Estimated by a model fitted to DFT

## zinc-blende SiGe (F-43m), silicon-site vacancy neighboring a substitutional lanthanum impurity at the germanium site, chemically ordered alloy
estimated HSE06 results
remark: shallow levels aren't counted
(0/1-) acceptor level above the valence band: 0.43 eV

## cubic AlAs, substitutional zirconium impurity at the aluminum site neighboring a substitutional hafnium impurity at the aluminum site
ML-HSE06 results
remark: shallow levels aren't counted
(1+/0) donor level above the valence band: 1.56 eV

## HfO2 (P21/c), migration of the sulfur interstitial, monoclinic, neutral charge state
estimated r²SCAN results
migration barrier: 1.75 eV

## baddeleyite (ZrO2), substitutional chlorine impurity at the oxygen site neighboring a substitutional arsenic impurity at the zirconium site
ML-estimated HSE06 results
pair binding energy ((As_Zr–Cl_O) (q = -2) from As_Zr (q = -3) + Cl_O (q = +1), positive = bound): 1.66 eV

## periclase (MgO), copper interstitial defect neighboring a substitutional iron impurity at the magnesium site
ML-estimated HSE06 results
pair binding energy ((Fe_Mg–Cu_i) (q = -2) from Fe_Mg (q = -1) + Cu_i (q = -1), positive = bound): 0.74 eV

## ZnTe (F-43m), Ge migration by the vacancy mechanism, zinc-blende, on Zn's site, paired with a vacancy of Zn, charge 0
ML-HSE06 results
migration barrier: 1.69 eV

## cubic Sc2O3 (Ia-3), Al on Sc's site next to Ta on Sc's site
ML-HSE06 results
pair binding energy (neutral pair from neutral constituents, positive = bound): 0.16 eV

## 2H-MoS2, vanadium interstitial defect neighboring a substitutional nitrogen impurity at the sulfur site
ML-predicted HSE06 results
pair binding energy (neutral pair from neutral constituents, positive = bound): 2.07 eV

## diamond cubic Si (Fd-3m), iron interstitial defect neighboring a substitutional tin dopant
estimated HSE06 results
pair binding energy ((Sn_Si–Fe_i) (q = 0) from Sn_Si (q = 0) + Fe_i (q = 0), positive = bound): -0.01 eV

## zinc-blende ZnS, substitutional titanium impurity at the zinc site neighboring a substitutional antimony impurity at the zinc site
ML-predicted HSE06 results
pair binding energy ((Sb_Zn–Ti_Zn) (q = 0) from Sb_Zn (q = 0) + Ti_Zn (q = 0), positive = bound): 0.4 eV

## hexagonal La2O3 (P-3m1), substitutional zirconium impurity at the lanthanum site neighboring a substitutional iron impurity at the lanthanum site
surrogate HSE06 results
remark: shallow levels aren't counted
(2-/4-) transition level above the valence band: 5.01 eV

## alpha-quartz GeO2 (P3121), Sc on Ge's site next to interstitial N
estimated HSE06 results
pair binding energy ((Sc_Ge–N_i) (q = 0) from Sc_Ge (q = -1) + N_i (q = +1), positive = bound): 1.6 eV